Pb4Zn6F19 (I23, #197) | ML-r2SCAN | vibrational free energy at 100 K: 33.2 meV/atom
Im-3m Li(110) on R-3m Bi2Te2Se(0001) | ML-r2SCAN+rVV10 | minimum distance across the interface d_min: 2.62 Å
Li3Zn5Ni5Sn5 (C2, #5) | ML-r2SCAN | energy of the lowest non-ferromagnetic order relative to the ferromagnetic state: 2 meV per magnetic atom
Ba2Hf4Sb2Mo2O21 (P2_1/m, #11) | ML-r2SCAN | conduction-band polaron binding energy: 311 meV
Ta5MoTe4 (Cmmm, #65) | ML-r2SCAN+rVV10 | theoretical density: 11.1 g/cm³
Sc3CdC (Pm-3m, #221) | ML-r2SCAN | elastic constant C12: 48 GPa
Nb3V2Fe5Te20 (P-3m1, #164) | ML-r2SCAN+rVV10 | density of states at the Fermi energy: 0.374 per eV per atom
SrEuMg2Se2F2 (P4mm, #99) | ML-r2SCAN shifted to the HSE06 gap | ordinary refractive index at 589 nm: 2.22
Cd2TeS (R3m) | ML-r2SCAN+rVV10 and r2SCAN | maximum effective transverse piezoelectric stress constant of a clamped thin film: 0.210 C/m²
Zr5Nb9Al6 (I4_1/amd, #141) | ML-r2SCAN | average volume per atom: 18.8 Å³ per atom
Ta3VMo2 (Imma, #74) | ML-r2SCAN | elastic constant C13: 153 GPa
GdFe7Pt21 (Imm2, #44) | ML-r2SCAN | unscreened Drude ħω_p: 3.37 eV